# Values estimated by a neural network for materials that may not exist

Q: What does ML-r2SCAN meta-GGA give for Ta2SeS2 in #164?
A: The bulk modulus K is 44.8 GPa.

Task: estimate the ML-r2SCAN meta-GGA result for LiSc2Cu3O7 in P2/m.
Answer: bulk modulus K 133 GPa

Q: What does ML-r2SCAN meta-GGA give for ZrV2Ge9 in P4/mbm?
A: The bulk modulus K is 107 GPa.

Task: estimate the ML-r2SCAN meta-GGA result for Fe2CoAl2Se2 in #99.
Answer: bulk modulus K 39.2 GPa

Q: What does ML-r2SCAN+rVV10 give for Ba2NbN3 in #15?
A: The bulk modulus K is 73 GPa.

Task: estimate the ML-r2SCAN+U result for Mg15NiO16 in #187.
Answer: bulk modulus K 168 GPa

Q: What does ML-r2SCAN meta-GGA give for BaCu2GeS4 in #154?
A: The bulk modulus K is 63 GPa.

Q: What does ML-r2SCAN meta-GGA give for Ta3Al2CrPt3 in #143?
A: The bulk modulus K is 212 GPa.

Task: estimate the ML-r2SCAN meta-GGA result for Mg5InGa in #160.
Answer: bulk modulus K 44.5 GPa

Task: estimate the ML-r2SCAN meta-GGA result for ZrPd4Zn2Al in #166.
Answer: bulk modulus K 155 GPa

Task: estimate the ML-r2SCAN meta-GGA result for CoLi5Cu5ZnH6 in #47.
Answer: bulk modulus K 82 GPa

Q: What does ML-r2SCAN+D4 give for YS3 in #63?
A: The bulk modulus K is 51.5 GPa.

Q: What does ML-r2SCAN+rVV10 give for Bi3Te in #166?
A: The bulk modulus K is 43.7 GPa.

Task: estimate the ML-DFT (PBEsol) result for TiNiB3 in Cmcm.
Answer: bulk modulus K 274 GPa

Task: estimate the ML-r2SCAN meta-GGA result for MgZrCuSn in #47.
Answer: bulk modulus K 94 GPa

Task: estimate the ML-r2SCAN+rVV10 result for ScSb2 in #159.
Answer: bulk modulus K 64 GPa